These calculated values have been blurred a little, so none is exact

According to approximate HSE06, substitutional O on the N sublattice next to a N atom at an interstitial site in wurtzite AlN (remark: O_N–N_i(+2) is lower with its parts further apart; the host may rearrange around O_N–N_i(+2)) has a binding energy (positive if they attract) (O_N(+1) + N_i(+1) → O_N–N_i(+2)) of -1 eV.
According to approximate HSE06, boron substituting for silicon next to a Cr_i interstitial in Si-I has a charge-neutral pair binding energy of 1.67 eV.
At the approximate HSE06 level, the first-neighbour pair formed by interstitial O and the V_Si defect in β-Si3N4 (P63/m) (remark: v_Si–O_i(-4) may not be converged; v_Si–O_i can rearrange into a lower defect; v_Si can rearrange into a lower defect; the host may rearrange around O_i(-2)) shows a charge-conserving binding energy for v_Si(-2) + O_i(-2) → v_Si–O_i(-4) of -0.35 eV.
At the approximate HSE06 level, one Ca atom in place of a host Zr atom immediately neighbouring Al occupying one Zr site in monoclinic ZrO2 shows a defect-pair binding energy for Al_Zr(-1) + Ca_Zr(-2) → Al_Zr–Ca_Zr(-3) of -0.22 eV.
At the approximate HSE06 level, Be on Si's site next to N on C's site in 4H-SiC shows a binding energy (positive if they attract) (Be_Si(-1) + N_C(+1) → Be_Si–N_C(0)) of 1.29 eV.
According to approximate HSE06, the nearest-neighbour pair of a single Hf atom replacing Al and the Ge-on-Al substitution in α-Al2O3 has a complex binding energy, Ge_Al(-1) + Hf_Al(+1) → Ge_Al–Hf_Al(0) of 1.65 eV.
At the approximate HSE06 level, the Mg_Ga substitutional defect with B on the Ga sublattice as its nearest neighbour in wurtzite GaN shows a binding energy of the neutral pair of 0.66 eV.
At the approximate HSE06 level, the C_O-Zn_In pair in bixbyite In2O3 (remark: C_O–Zn_In(+5) may not be converged; C_O(+6) may not be converged) shows a defect-pair binding energy for C_O(+6) + Zn_In(-1) → C_O–Zn_In(+5) of 3.83 eV.
According to approximate HSE06, substitutional lithium on the zinc sublattice paired with a missing oxygen atom in zincite (ZnO) (remark: Li_Zn probably holds its hole too weakly here) has a fixed-charge binding energy (q = -1) of 0.02 eV.
At the approximate HSE06 level, the nearest-neighbour configuration of one Mg atom in place of a host B atom and the Si_B substitutional defect in h-BN (remark: the host may rearrange around Mg_B–Si_B(-2)) shows a binding energy at E_F = the conduction band's bottom of 0.87 eV.
At the approximate HSE06 level, a beryllium atom occupying a boron site next to a vacancy on the arsenic site in zinc-blende BAs (remark: Be_B–v_As can rearrange into a lower defect; v_As(+1) can rearrange into a lower defect) shows a binding energy for Be_B(-1) + v_As(+1) → Be_B–v_As(0) of 1.78 eV.
At the approximate HSE06 level, zirconium at a gallium site beside substitutional nitrogen on the oxygen sublattice in β-Ga2O3 shows a charge-conserving binding energy for N_O(0) + Zr_Ga(+1) → N_O–Zr_Ga(+1) of 0.08 eV.